Estimates, from a fitted model

# ML-estimated band gap [eV]; ML-estimated static dielectric constant; ML-estimated bulk modulus K [GPa]
Si0.2V0.8O2 is 1.32 10.8 112
H2 K2 O7 V2 is 2.87 8.6 27.5
Al1 K5 Se4 is 2.88 7.6 20.3
K2PtS1.4O0.6 is 1.85 9.0 45.0
CoBP2N0.96As0.04PbO9 is 3.54 9.5 63
As2 Ge1 Se8 Sr3 is 1.38 16.1 33.6
Ba3 Ho2 O16 Ta4 is 4.01 30.5 121
Y1.8Eu0.2SO2 [P-3m1, trigonal] is 3.83 13.7 118
YFeS2.7Se0.3 is 0.84 17.2 70
Ti0.5Ge0.5O2 is 3.48 33.3 215
Bi4Se3O4 is 0.83 123 75
Yb2Ti1.7V0.3O7 is 3.34 46.2 200
La0.8Eu0.2NbO4 is 4.20 21.4 130
Cs4 Se12 Si1 V4 is 0.84 9.8 17.0
Sr0.5Nb0.01Ta0.99O3 is 3.65 44.4 145
Ir1 Sn1 V1 is 0.85 30.6 158
S0.01O0.99 is 3.61 3.98 4.94
Ga1.1Cu0.9S2.6 is 1.64 10.4 64
ZnTe0.25Se0.75 is 2.31 9.4 62
In0.73Ga0.27As is 0.56 14.7 62
TlBiTeSe is 0.05 136 37.9
K3Ta2.94Nb0.06B2O12 is 4.17 37.5 145
Co0.68Mg0.32O is 3.12 12.8 165
Rb0.5Ge0.6Si0.4Pb1.75S4 is 2.13 28.6 26.8
Ba3 Ca4 Li6 Se20 Si5 is 3.00 11.8 36.9
B1 Bi1 Ge1 S4 is 1.95 19.3 27.1
K3Y0.99Dy0.01P2O8 is 7.53 8.9 55
Pb0.99Cd0.01Te [Fm-3m, cubic] is 0.31 384 40.8
Ga0.83Sb1.17Se0.3 is 0.60 17.0 46.7
Cu1 La3 Se7 V1 is 1.13 17.3 58
Rb0.1Ag3K1.9Sb3S7 is 2.08 18.8 23.3
CuCl1.9F0.1 is 2.33 5.8 17.5